Estimates, from a fitted model

Columns: ML-estimated band gap [eV]; ML-estimated melting point [K]; ML-estimated Hill shear modulus [GPa]; ML-estimated thermal expansion coefficient α [10⁻⁶/K]
AgAsO2 is 2.9, 809, 17.1, 19.3
Cu1.84Pd0.08O0.78N0.3 is 1.7, 1182, 26.7, 9.4
Bi₄K₂O₇ is 2.7, 1041, 17.7, 19.6
Co₂Li₇Te₆ is 1.5, 994, 10.6, 20.0
AlBGeS₄ is 2.8, 1025, 21.4, 12.0
O₈ScV₂Yb is 3.5, 2043, 56, 5.1
Cu1.92O0.9504Sn0.0396N0.09 is 2.4, 1316, 13.9, 2.9
CeMg₃P₃ is 0.9, 1667, 38.1, 11.4
Ba₈Cl₂Hf₄O₁₆Zn is 4.6, 2023, 44.5, 12.4
AsNb₂Rb₃S₁₁ is 2.0, 927, 10.8, 27.9
CsBa0.96Sr0.04AsS4 (Pnma) is 2.9, 1032, 9.2, 22.8
F₆H₈O₃Sc is 8.4, 382, 11.0, 24.9
Bi2Si2O7 is 3.9, 1301, 44.0, 8.2
ytterbium diiodide is 2.9, 1082, 9.2, 25.9
Mn₂O₉PtY₆ is 2.2, 2179, 66, 9.3
Al₀.₇₃In₀.₂₇P is 2.4, 1834, 43.1, 4.0